# ML estimates for real and hypothetical materials (not calculations)

We ran ML-DFT (r2SCAN) on NbZr on a-ZrO2, with 4.5 O/nm² at the interface (remark: a learned potential made the glass; this method failed a lab check) and found that its effective work function is 3.7 eV.

When Ta3Fe on a-Al2O3 is calculated with ML-DFT (r2SCAN) (remark: a learned potential made the glass; this method failed a lab check), the effective work function is 3.9 eV.

When CoZn on a-SiO2 is calculated with ML-DFT (r2SCAN) (remark: a learned potential made the glass; this method failed a lab check), the effective work function is 3.9 eV.

We ran ML-DFT (r2SCAN) on AuCr on amorphous ZrO2 (remark: a learned potential made the glass; this method failed a lab check) and found that its effective work function is 4.3 eV.

We ran ML-DFT (r2SCAN) on NbZn on a-Al2O3, with 2 O/nm² at the interface (remark: a learned potential made the glass; this method failed a lab check) and found that its effective work function is 4.2 eV.

When Pt3Ni on a-ZrO2 is calculated with ML-DFT (r2SCAN) (remark: a learned potential made the glass; this method failed a lab check), the effective work function is 5.0 eV.

When Pb3Ti on a-ZrO2 is calculated with ML-DFT (r2SCAN) (remark: a learned potential made the glass; this method failed a lab check), the effective work function is 3.9 eV.

When LuCa on a-HfO2 is calculated with ML-DFT (r2SCAN) (remark: a learned potential made the glass; this method failed a lab check), the effective work function is 3.2 eV.

We ran ML-DFT (r2SCAN) on W3Os on a-ZrO2 (remark: a learned potential made the glass; this method failed a lab check) and found that its effective work function is 4.1 eV.

We ran ML-DFT (r2SCAN) on crystalline IrRu on amorphous ZrO2 (remark: a learned potential made the glass; this method failed a lab check) and found that its effective work function is 4.8 eV.

When crystalline Ti3LuN4 on amorphous ZrO2 with 4.5 O/nm² between them is calculated with ML-DFT (r2SCAN) (remark: a learned potential made the glass; this method failed a lab check), the effective work function is 4.5 eV.

When Sb3Y on a-ZrO2 is calculated with ML-DFT (r2SCAN) (remark: a learned potential made the glass; this method failed a lab check), the effective work function is 3.9 eV.

When crystalline NbZnN2 on a-Al2O3 is calculated with ML-DFT (r2SCAN) (remark: a learned potential made the glass; this method failed a lab check), the effective work function is 3.7 eV.

We ran ML-DFT (r2SCAN) on Ni3Ag on a-SiO2 (remark: a learned potential made the glass; this method failed a lab check) and found that its effective work function is 4.1 eV.

We ran ML-DFT (r2SCAN) on Sb3In on a-ZrO2 (remark: a learned potential made the glass; this method failed a lab check) and found that its effective work function is 4.4 eV.

We ran ML-DFT (r2SCAN) on crystalline Sc3Zr on a-HfSiO4 (remark: a learned potential made the glass; this method failed a lab check) and found that its effective work function is 3.7 eV.

When Pt3Ni on a-Al2O3, with 7 O/nm² at the interface is calculated with ML-DFT (r2SCAN) (remark: a learned potential made the glass; this method failed a lab check), the effective work function is 6.5 eV.

When Re3Mn on a-Al2O3, with 2 O/nm² at the interface is calculated with ML-DFT (r2SCAN) (remark: a learned potential made the glass; this method failed a lab check), the effective work function is 4.4 eV.

When Cd3Ir on a-HfO2 is calculated with ML-DFT (r2SCAN) (remark: a learned potential made the glass; this method failed a lab check), the effective work function is 3.8 eV.

When MnTi on a-HfO2 is calculated with ML-DFT (r2SCAN) (remark: a learned potential made the glass; this method failed a lab check), the effective work function is 3.6 eV.

We ran ML-DFT (r2SCAN) on Ti3Ta on a-ZrO2, with 2 O/nm² at the interface (remark: a learned potential made the glass; this method failed a lab check) and found that its effective work function is 3.7 eV.

When crystalline W3Ta on a-HfSiO4 is calculated with ML-DFT (r2SCAN) (remark: a learned potential made the glass; this method failed a lab check), the effective work function is 4.3 eV.

We ran ML-DFT (r2SCAN) on crystalline MoScN2 on a-ZrO2 (remark: a learned potential made the glass; this method failed a lab check) and found that its effective work function is 3.7 eV.

We ran ML-DFT (r2SCAN) on Re3Sr on a-ZrO2 (remark: a learned potential made the glass; this method failed a lab check) and found that its effective work function is 3.5 eV.